ML-r2SCAN with HSE06 band edges gives N on O's site in K2CO3 (C2/c) (remark: further charges may be stable) a (0/+) level relative to the valence band maximum of 0.21 eV.